# Properties predicted by machine learning for real and hypothetical materials

Calculations on amorphous As27Ge36Se25Te12 with ML-r2SCAN (remark: a learned potential made the glass) yield a static k value of 19.0.